Estimates, from a fitted model

Columns: ML-estimated elastic constant C44 [GPa]; ML-estimated T_m [kelvin]
Br11Cs2STa = 5.6, 567
Ti1.68Fe1.32O4 = 59, 1748
Li0.0112Ba0.25La0.375Na0.3638TiO3 = 82, 1866
AlMnSm2 = 29.3, 1140
Ca2F7Li3 = 33.2, 1118
Yb5Cu3 = 16.6, 804
Ce6O12W = 55, 2437
F2 = 1.66, 78.0